Formula  Space group  Method  Result
MoRb₂H₇  C2/c  ML-HSE06  estimated band gap 2.04 eV
C₄H₁₀O₃Se  P2₁/c  ML-r2SCAN+rVV10  hole effective mass 5.9 m₀
Sr2Ta2O7  P-1  ML-r²SCAN  estimated band gap 4.75 eV
C₄H₃BrN₂O  P2₁/c  ML-HSE06  estimated band gap 3.76 eV